Surrogate-model predictions

Compound	Functional	Work of separation [J/m²]
film of Ba2CaWO6(110) (I4/m) on AlNbO4(001) (C2/m)	surrogate r2SCAN+rVV10	1.1
film of Hf(0001) (P6_3/mmc) on CuMnAs(100) (P4/nmm)	surrogate r2SCAN+rVV10	3.37
film of W2C(010) (Pbcn) on Ti2AlN(0001) (P6_3/mmc)	surrogate r2SCAN+rVV10	5.37
film of La2Pd2O5(110) (P4_2/m) on NiF2(101) (P4_2/mnm)	surrogate r2SCAN+rVV10	1.56
film of HoTe(100) (Fm-3m) on CuMnAs(100) (P4/nmm)	surrogate r2SCAN+rVV10	1.37
film of WC(10-11) (P-6m2) on DyH2(110) (Fm-3m)	surrogate r2SCAN+rVV10	2.65
P63/mmc MoS2(0001) on Pnma PbBi2S4(001)	surrogate r2SCAN+rVV10	0.26
film of NbGe2(10-11) (P6_222) on FePt(100) (P4/mmm)	surrogate r2SCAN+rVV10	3.78